Formula, Space group, Method, Imaginary relative permittivity (2nk) at 633 nm
Mg2HfMn3N6, C2/m, ML-r2SCAN, 5.5
Fe4Ir2GaSb, P-4m2, ML-r2SCAN, 24.9
Al6Ni5, Immm, ML-r2SCAN, 10.0
Ta2Cr3Ga, R-3m, ML-r2SCAN, 31.5
Ba11YGa2Pd2Rh4, P3m1, ML-r2SCAN, 11.6
YMg4Cu, Cmmm, ML-r2SCAN, 18.8
Ba3AuGa, P2_1/m, ML-r2SCAN, 11.8
InPd12Se4O, P4/mmm, ML-r2SCAN, 21.4